formula; space group; theory; predicted energy gap [eV]
ordered Y3Fe4CoSn1.5Ge4.5Pd6; Pmmn, #59; ML-r2SCAN; 0.00
Sr5Sc3AsPt; Fmm2, #42; ML-r2SCAN; 0.00
Ta5TiAl3; P63/mcm; ML-r2SCAN; 0.00
Mg4RhPt; F-43m; ML-r2SCAN; 0.00